Estimates for ideal, clean interfaces

compound  theory  remark  result
Im-3m V(110) on Amm2 BaTiO3(100)  ML-predicted r2SCAN+rVV10  this method failed a lab check: work of separation  ideal work of separation (W_sep) 3.25 J m-2
TiAl(101)/FeSi-structured RhSi(001) interface  ML-predicted r2SCAN+rVV10  this method has passed no lab check, and failed one on pairs that react  separation work 3.53 J m-2
BP(100) (F-43m) covered by Ta2Se3(10-1) (P21/m)  ML-predicted r2SCAN+rVV10  this method failed a lab check: work of separation  ideal work of separation (W_sep) 0.85 J m-2
GaSb(110) (F-43m) covered by VTc(111) (Pm-3m)  ML-predicted r2SCAN+rVV10  this method failed a lab check: work of separation  ideal work of separation (W_sep) 3.11 J m-2